Surrogate-model predictions

## I-42d ZnSnAs2(110) on I-42d CdSnAs2(110)
estimated r2SCAN+rVV10 results
ideal work of separation: 1.5 J/m²

## Pm-3m TbZn(100) on Pm-3m PrHg(110)
estimated r2SCAN+rVV10 results
ideal work of separation: 2.4 J/m²

## orthorhombic TiSi(210)/rhombohedral PdCoO2(01-15) stack
estimated r2SCAN+rVV10 results
ideal work of separation: 3.2 J/m²

## cubic Al(100)/cubic YNi2(111) stack
estimated r2SCAN+rVV10 results
ideal work of separation: 3.5 J/m²

## cubic Nb3Au(110)/cubic LiZn(110) stack
estimated r2SCAN+rVV10 results
ideal work of separation: 2.8 J/m²

## I4/mmm In(001) on P6/mmm YSi2(10-11)
estimated r2SCAN+rVV10 results
ideal work of separation: 1.1 J/m²

## orthorhombic Ni2Si(101)/tetragonal AgAlSe2(110) stack
estimated r2SCAN+rVV10 results
remark: this method failed a lab check: work of separation
ideal work of separation: 1.5 J/m²

## R-3m PtCoO2(0001) on Fd-3m HfW2(100)
estimated r2SCAN+rVV10 results
ideal work of separation: 6.8 J/m²

## tetragonal Y2BiO2(101)/rhombohedral AlF3(11-20) stack
estimated r2SCAN+rVV10 results
remark: this method failed a lab check: work of separation
ideal work of separation: 0.9 J/m²

## hexagonal YCo5(10-10)/trigonal BaMg2Bi2(10-11) stack
estimated r2SCAN+rVV10 results
remark: this method failed a lab check: work of separation
ideal work of separation: 1.7 J/m²

## CuZn(110) on VC(001) (rock salt structure)
estimated r2SCAN+rVV10 results
remark: this method has passed no lab check, and failed one on pairs that react
ideal work of separation: 2.1 J/m²

## cubic DyH2(111)/tetragonal CuGaS2(101) stack
estimated r2SCAN+rVV10 results
remark: this method failed a lab check: work of separation
ideal work of separation: 1.5 J/m²

## cubic VIr3(100)/cubic Ir(110) stack
estimated r2SCAN+rVV10 results
ideal work of separation: 6.3 J/m²

## cubic Na(100)/tetragonal MoB(001) stack
estimated r2SCAN+rVV10 results
ideal work of separation: 1.4 J/m²

## film of Hf(0001) on HfSi(210)
estimated r2SCAN+rVV10 results
remark: this method has passed no lab check, and failed one on pairs that react
ideal work of separation: 3.9 J/m²

## tetragonal NbIr(101)/cubic NiAl(110) stack
estimated r2SCAN+rVV10 results
ideal work of separation: 3.9 J/m²

## trigonal SrMg2Bi2(0001)/hexagonal Li3P(10-10) stack
estimated r2SCAN+rVV10 results
ideal work of separation: 0.7 J/m²

## hexagonal NbAu2(11-20)/monoclinic Ni3Sn4(20-1) stack
estimated r2SCAN+rVV10 results
ideal work of separation: 2.8 J/m²

## tetragonal AgAlTe2(101)/orthorhombic Ag2GeS3(110) stack
estimated r2SCAN+rVV10 results
ideal work of separation: 0.6 J/m²

## Fm-3m Cu(110) on Fd-3m YNi2(111)
estimated r2SCAN+rVV10 results
ideal work of separation: 3.3 J/m²

## R-3c PrAlO3(01-12) on I-4 ZnAl2Te4(100)
estimated r2SCAN+rVV10 results
ideal work of separation: 0.6 J/m²

## cubic RhSi(111)/orthorhombic CuTe(001) stack
estimated r2SCAN+rVV10 results
ideal work of separation: 1.3 J/m²

## Fm-3m Co2FeAl(110) on R3m BaTiO3(11-20)
estimated r2SCAN+rVV10 results
remark: this method failed a lab check: work of separation
ideal work of separation: 1.4 J/m²

## Fm-3m Al(111) on R-3 CaPdF6(11-20)
estimated r2SCAN+rVV10 results
remark: this method failed a lab check: work of separation
ideal work of separation: 3 J/m²